Every entry in this file is a machine-learned estimate of what the listed functional would return, not a calculated or measured result. Some random noise has been added.

The table lists the estimated r2SCAN segregation energy (final minus initial energy as the dopant leaves the semiconductor interior for the best interface site) for the Bi_Si substitutional defect at the Pd2B (relaxed from COD 1511294)/Si(001) interface (remark: an idealized interface) as -0.63 eV.
In this work, the energy of segregation (dopant at the optimal interface site minus dopant in the semiconductor) for an extra Ti atom between lattice sites at the buried interface of HfSi-covered SiGe(001) (remark: an idealized interface) at the estimated r2SCAN level is -2.27 eV.
System: the Pd_i defect at the Si(111) face beneath a layer of Mo (remark: an idealized interface); functional: estimated r2SCAN; segregation energy per dopant atom: about -2.1 eV.
The short answer is that the estimated r2SCAN interfacial segregation energy (energy at the preferred interface site, taking the semiconductor interior as zero) for an interstitial Mn atom at the Si(111) face beneath a layer of Rh2Si (remark: an idealized interface) is -1.8 eV.
This section concerns substitutional Bi at the Si3Ge(001) face beneath a layer of amorphous Al0.5Ca0.5O0.91N0.23 (remark: an idealized interface; a learned potential made the glass), whose bulk-to-interface transfer energy (dopant energy at the best interface site minus that in the semiconductor) in estimated r2SCAN is -0.43 eV.
The bulk-to-interface transfer energy (dopant energy at the best interface site minus that in the semiconductor) that estimated r2SCAN assigns to N substituting for Si located at the Si(001)/HfRu boundary (remark: an idealized interface) is about -1.6 eV.
Here the dopant segregation energy (positive if the dopant prefers the semiconductor interior to every interface site) for an interface between ScP and Si(001) containing Mg at a site normally held by Si (remark: an idealized interface) is given by estimated r2SCAN as -2.5 eV.
We consider one Pt atom in an interstitial position at the Si(001) face beneath a layer of amorphous Ga0.9Al0.1O1.5 (remark: an idealized interface; a learned potential made the glass), for which the estimated r2SCAN interface segregation energy (lowest-energy interface site minus semiconductor bulk site) is -0.8 eV.
If estimated r2SCAN is used for Al substituting for Si at the plane of contact between MoB and SiGe(001) (remark: an idealized interface), the resulting segregation energy (energy change on moving the dopant from inside the semiconductor to its most stable interface site) is about -1.2 eV.
Density functional theory with estimated r2SCAN puts the dopant segregation energy (positive if the dopant prefers the semiconductor interior to every interface site) for an interface between Pd3Pb and SiGe(001) containing a substitutional Bi atom (remark: an idealized interface) at -1.8 eV.
Within the estimated r2SCAN approximation, the best-site segregation energy (interface minus semiconductor interior) for B at a site normally held by Si in the interfacial region of ZrIr3/SiGe(001) (remark: an idealized interface) takes the value -1.2 eV.
The entry for interstitial Co at an interface site in the ScRu/Si(111) stack (remark: an idealized interface) records the estimated r2SCAN segregation energy as about -2.01 eV.
Result for the MgGa2 (relaxed from COD 1523559)/Si(111) interface with a single Pd interstitial (remark: an idealized interface), estimated r2SCAN level, dopant segregation energy: -2.1 eV.
Going by estimated r2SCAN, the minimum segregation energy (interface minus semiconductor interior, at the most favourable site) for the Pt interstitial at the interface of NiSi2 on Si(110) (remark: an idealized interface) should be -1.3 eV.
The estimated r2SCAN data give the interfacial dopant segregation energy for an extra O atom between lattice sites located at the Si(110)/PtAl2 boundary (remark: an idealized interface) as -0.79 eV.
With the estimated r2SCAN functional, the solute segregation energy (energy with the dopant at its preferred interface site less that with it in the semiconductor) for a substitutional Ge atom at the junction of YGa2 (relaxed from COD 1523117) and Si(001) (remark: an idealized interface) works out to 0.0 eV.
Density functional theory with estimated r2SCAN puts the bulk-to-interface segregation energy for the Sb_Si substitutional defect where Ni2B meets Si(001) (remark: an idealized interface) at -0.9 eV.
